Approximate values: calculated results with some random noise added.

The predicted energy of segregation from the germanium interior to the interface for Sb_Ge at the GaAs/Ge(110) heterointerface (1.46×10¹⁴ per cm²), using approximate HSE06, is -0.1 eV.
For substitutional Bi on Ge or Si sites at the Si0.5Ge0.5/Si(111) interface (0.65×10¹⁴ per cm²) (remark: the alloy is an ordered stand-in), the energy of segregation to the interface from within Si0.5Ge0.5 expected from approximate r²SCAN is about -0.03 eV.
Question: For the In0.5Ga0.5P/GaAs(001) heterojunction with an interfacial Cu interstitial (0.78×10¹⁴ per cm²), what is the energy of segregation to the interface from within GaAs in approximate r²SCAN? Answer: about -0.17 eV.
Question: For substitutional Bi on Ge or Si sites at the Si0.5Ge0.5/Si(110) interface (1.19×10¹⁴ per cm²) (remark: the alloy is an ordered stand-in), what is the energy of segregation to the interface from within Si0.5Ge0.5 in approximate HSE06? Answer: about 0.05 eV.
Estimated energy of segregation to the interface from within GaN for C_N at the AlN/GaN(0001) interface (2.85×10¹⁴ per cm²) (approximate HSE06): 0.0 eV.
For substitutional Bi on Ge or Si sites at the Si0.5Ge0.5/Si(001) interface (0.84×10¹⁴ per cm²) (remark: the alloy is an ordered stand-in), the energy of segregation to the interface from within Si0.5Ge0.5 expected from approximate r²SCAN is 0.0 eV.
For reference, the approximate r²SCAN energy of segregation to the interface from within Si0.75Ge0.25 for interfacial O_i in Si0.75Ge0.25/Si(110) (1.19×10¹⁴ per cm²) (remark: the alloy is an ordered stand-in) is 0.01 eV.
The approximate HSE06 result for the energy of segregation to the interface from within Al0.25Ga0.75N of O in place of N at the interface of Al0.25Ga0.75N on GaN(0001) (2.85×10¹⁴ per cm²) is 0.06 eV.
Next is P in place of As at the interface of In0.5Al0.5As on In0.5Ga0.5As(001) (1.44×10¹⁴ per cm²), where approximate r²SCAN puts the energy of segregation to the interface from within In0.5Ga0.5As at about -0.05 eV.
The entry for substitutional Mg on Ge or Si sites at the Si/Si0.75Ge0.25(001) heterointerface (1.66×10¹⁴ per cm²) (remark: the alloy is an ordered stand-in) records the approximate r²SCAN energy of segregation from the silicon interior to the interface as about -0.27 eV.
The short answer is that the approximate r²SCAN energy of segregation to the interface from within GaN for the B-for-Ga or B-for-In substitution at the heterointerface of In0.25Ga0.75N on (0001)-oriented GaN (2.85×10¹⁴ per cm²) is -0.70 eV.
Based on approximate r²SCAN, the energy of segregation from the silicon interior to the interface for substitutional Be on Ge or Si sites at the Si0.5Ge0.5/Si(111) interface (1.95×10¹⁴ per cm²) (remark: the alloy is an ordered stand-in) is estimated at -0.6 eV.
Applied to S_N at the In0.25Ga0.75N/GaN(0001) interface (2.85×10¹⁴ per cm²), approximate r²SCAN gives the energy of segregation to the interface from within GaN as about -0.5 eV.
At the approximate r²SCAN level, the energy of segregation to the interface from within Si0.5Ge0.5 for substitutional Ga on Ge or Si sites at the Si0.5Ge0.5/Si(001) interface (0.84×10¹⁴ per cm²) (remark: the alloy is an ordered stand-in) is about 0.1 eV.
Applied to Cl_i at the Si/Si0.75Ge0.25(001) heterointerface (0.83×10¹⁴ per cm²) (remark: the alloy is an ordered stand-in), approximate r²SCAN gives the energy of segregation from the silicon interior to the interface as about -0.1 eV.
Method: approximate r²SCAN; property: energy of segregation to the interface from within GaAs; structure: the Si-for-Al or Si-for-Ga substitution at the heterointerface of Al0.25Ga0.75As on (001)-oriented GaAs (0.78×10¹⁴ per cm²); value: 0.1 eV.
Approximate HSE06 | the Sn-for-Ga or Sn-for-In substitution at the heterointerface of In0.25Ga0.75N on (0001)-oriented GaN (2.85×10¹⁴ per cm²) | energy of segregation to the interface from within In0.25Ga0.75N | about 0.1 eV
